{"compound": "Y3ZrRh4", "space_group": "P4/mmm", "method": "ML-r2SCAN", "plasma frequency [eV]": 4.4}
{"compound": "K2TiAl4Si16O41", "space_group": "P2", "method": "ML-r2SCAN0", "optical permittivity ε_opt": 2.3}
{"compound": "AlZn on amorphous ZrO2 with 4.5 O/nm² between them", "method": "ML-r2SCAN", "remark": "a learned potential made the glass", "unrelaxed W_sep [J/m²]": 3.5}
{"compound": "Cu3Al(001)/InGaP2(112) [zincblende (110)] stack", "method": "ML-r2SCAN+rVV10", "remark": "this method failed a lab check", "work of separation [J/m²]": 1.5}
{"compound": "BaPb(AlO3)2", "space_group": "R-3", "method": "ML-r2SCANh", "static dielectric constant": 11}
{"compound": "M′-fergusonite-type YTaO4(−111) covered by CuZn(110)", "method": "ML-r2SCAN+rVV10 with HSE06 band edges", "Schottky barrier Φn [eV]": 1.7}
{"compound": "LuAgSn", "space_group": "P-62m", "system": "(11-21)-oriented surface", "method": "ML-r2SCAN", "r2SCAN-calculated adsorption energy E_ads for CO [eV]": -1.5}
{"compound": "Ga4TiS4Se4", "space_group": "C2/m", "system": "(20-1)-oriented surface, from the bulk band edges", "method": "ML-r2SCAN", "IP [eV]": 6.2}